In₄LiPd₃ [No. 229] by ML-DFT (r2SCAN) → predicted E_g 0.00 eV
palladium disulfide (001)/germanium(100) interface, lattice match 3 by ML-r2SCAN+rVV10 (remark: this method failed a lab check) → ideal work of separation (W_sep) 0.74 J/m^2